At the ML-r2SCAN, quasi-harmonic to first order level, CrAu3 in I4/mmm shows a r²SCAN orientation-averaged coefficient of linear thermal expansion at 300 K of 16.1 10⁻⁶/K.
According to ML-r2SCAN, quasi-harmonic to first order, the Ba-Tl-Sn compound Ba2Tl3Sn in Cm has a r²SCAN orientation-averaged coefficient of linear thermal expansion at 300 K of 21.5 10⁻⁶/K.
According to ML-r2SCAN, quasi-harmonic to first order, Sr7Hg7MoO17 in R-3m has a r²SCAN orientation-averaged coefficient of linear thermal expansion at 300 K of 8.0 10⁻⁶/K.
At the ML-r2SCAN, quasi-harmonic to first order level, ScTiCo in C2/m shows a r²SCAN orientation-averaged coefficient of linear thermal expansion at 300 K of 9.2 10⁻⁶/K.
According to ML-r2SCAN+rVV10, K2Al4SnTe8 (potassium aluminum tin telluride) in P4 has an average linear thermal expansion coefficient at 300 K of 18.3 10⁻⁶/K.
According to ML-r²SCAN, NiZn3 in Pm-3m has an average linear thermal expansion coefficient at 300 K of 18.0 10⁻⁶/K.
According to ML-r²SCAN, Tb2ReB6 (terbium rhenium boride) in Pbam has an average linear thermal expansion coefficient at 300 K of 5.8 10⁻⁶/K.
According to ML-r2SCAN, quasi-harmonic to first order, V3Ge in I4/mmm has a r²SCAN orientation-averaged coefficient of linear thermal expansion at 300 K of 8.4 10⁻⁶/K.
According to ML-r2SCAN, quasi-harmonic to first order, As1 Co2 H1 O6 in Pmn21 has a r²SCAN orientation-averaged coefficient of linear thermal expansion at 300 K of 7.9 10⁻⁶/K.
According to ML-r2SCAN+U, Mn2Cr3O12 in P21/c has an average linear thermal expansion coefficient at 300 K of 11.2 10⁻⁶/K.
At the ML-r2SCAN, quasi-harmonic to first order level, Bi3CuO5 (bismuth copper oxide) in P21/m shows a r²SCAN orientation-averaged coefficient of linear thermal expansion at 300 K of 9.3 10⁻⁶/K.
According to ML-r²SCAN, Y8InPd3C4 (yttrium indium palladium carbide) in P-3m1 has an average linear thermal expansion coefficient at 300 K of 10.1 10⁻⁶/K.
At the ML-r2SCAN+rVV10, quasi-harmonic to first order level, NiCoTe6 (nickel cobalt telluride) in R-3 shows a r²SCAN orientation-averaged coefficient of linear thermal expansion at 300 K of 13.9 10⁻⁶/K.
At the ML-r2SCAN, quasi-harmonic to first order level, Ba2 Ce1 Ge1 Ir2 O12 in Pbam shows a r²SCAN orientation-averaged coefficient of linear thermal expansion at 300 K of 7.0 10⁻⁶/K.
According to ML-r2SCAN, quasi-harmonic to first order, La4CoGa6Zr6 in Im-3m has a r²SCAN orientation-averaged coefficient of linear thermal expansion at 300 K of 10.6 10⁻⁶/K.
According to ML-r²SCAN, Cr2IrAs (chromium iridium arsenide) in P63/mmc has an average linear thermal expansion coefficient at 300 K of 11.5 10⁻⁶/K.